Estimates, from a fitted model

Each compound, then its ML-estimated direct gap [eV]
MoTeSe4, 1.15
Ge1 Se3 Tl3, 1.19
Sr2NbBiS6 (R-3), 1.61
GeS0.4Se0.6, 1.33
Ag1 Se3 Sr1 Tm1, 2.44
C1 Mg1 O2, 5.85
Cr1 Sn1 Te3, 0.80
Sc2Si2O5, 2.81
Ag2 I2 O11 V2, 2.29
Fe1 S6 V2, 0.74
Li₂.₃As₀.₉₄Se₀.₀₆, 1.69
Mo₀.₉₉La₀.₀₁S₂, 1.83
GeSe₀.₄S₀.₆, 1.41
Mg₁.₉Ca₀.₁Si (Fm3̄m, cubic), 1.57
Be3 Hg4 In2 S4 Te6, 1.29
K9Fe2Ag3O9, 2.80
Al1 Br3 H5 K5 N1, 5.07
Hf₀.₉₈In₀.₀₂N₁.₂, 1.83
gallium monobromide (GaBr), 2.68
Cs₂AgBiBr₅.₃I₀.₇, 2.52
Ba1 Cu1 Sb1 Te3, 0.92
Al1 Cu4 La3 Se8 (P1, triclinic), 1.78